- orthorhombic ordered Ga<sub>0.25</sub>Al<sub>0.75</sub>N (Pmn2<sub>1</sub>), substitutional Si impurity at the Ga site (Si<sub>Ga</sub>): ML-r2SCAN with HSE06 band edges (remark: further charges may be stable) (+1/0) donor level above the valence band 4.94 eV
- monoclinic CdAg<sub>4</sub>Ge<sub>2</sub>S<sub>7</sub> (Cc), substitutional F impurity at the S site (F<sub>S</sub>): ML-r2SCAN with HSE06 band edges (remark: further charges may be stable) (+1/0) donor level above the valence band 1.47 eV
- orthorhombic Hg<sub>2</sub>MgS<sub>3</sub> (Cmc2<sub>1</sub>), substitutional Al impurity at the Mg site (Al<sub>Mg</sub>): ML-HSE06 (remark: further charges may be stable) (+1/0) donor level above the valence band 1.72 eV
- hexagonal cadmium telluride (P6<sub>4</sub>22), substitutional Pr impurity at the Cd site (Pr<sub>Cd</sub>): ML-HSE06 (remark: further charges may be stable; 4f levels left out) (+1/0) donor level above the valence band 0.92 eV
- orthorhombic Ag<sub>2</sub>ErSmSe<sub>4</sub> (Cmm2), substitutional Zr impurity at the Sm site (Zr<sub>Sm</sub>): ML-HSE06 (remark: further charges may be stable; 4f levels left out) (+1/0) donor level above the valence band 1.20 eV
- orthorhombic ordered MgSe<sub>0.75</sub>S<sub>0.25</sub> (Pmn2<sub>1</sub>), Se-on-Mg antisite (Se<sub>Mg</sub>): ML-HSE06 (remark: further charges may be stable) (+1/0) donor level above the valence band 1.01 eV
- rhombohedral MgB<sub>9</sub>N (R-3m), substitutional Si impurity at the N site (Si<sub>N</sub>): ML-r2SCAN with HSE06 band edges (remark: further charges may be stable) (+1/0) donor level above the valence band 1.13 eV
- rhombohedral lanthanum fluorosulfide (R-3m), substitutional Tb impurity at the La site (Tb<sub>La</sub>): ML-r2SCAN with HSE06 band edges (remark: further charges may be stable; 4f levels left out) (+1/0) donor level above the valence band 0.28 eV